Estimates, from a fitted model

Columns: ML-estimated Debye temperature [K]; ML-estimated compression modulus [GPa]; ML-estimated heat conductivity [W/(cm K)]; ML-estimated volume per atom [Å³]
Ta2V3.5Si0.5 (tantalum vanadium silicide) = 360, 201, 0.11, 14.96
Cs2Bi4O11 (cesium bismuth oxide) = 230, 67, 0.020, 18.00
Ba0.92Ni4Sb4.68Sn7.32 (space group Im-3) = 260, 84, 0.17, 22.9
Mn3IrAs (manganese iridium arsenide) (space group P213, No. 198) = 340, 129, 0.055, 14.23
PrSi2Rh3 = 430, 173, 0.24, 16.07
Hf0.4W0.6S2 = 230, 48.7, 0.12, 19.54
NbB1.8P0.2Ir2 (space group Cc, No. 9) = 320, 297, 0.09, 11.68
ZrTiInN (zirconium titanium indium nitride) = 430, 158, 0.19, 15.64
PPt3 = 200, 227, 0.11, 14.71
Cr15In2S15 = 320, 75, 0.017, 16.66
LaYb0.01Fe0.99AsO0.85 = 310, 86, 0.033, 18.07
TePtSe (space group P-3m1, No. 164) = 210, 61, 0.056, 22.1
SrMg2Bi2 = 230, 36.5, 0.038, 31.6
Ti0.95Cr0.05NiSn3 = 280, 104, 0.13, 19.29
BaSi0.6Ge11.4Pt4 = 230, 111, 0.08, 19.09
NdSc2Ge (neodymium scandium germanide) (space group I4/mmm, No. 139) = 300, 63, 0.050, 24.2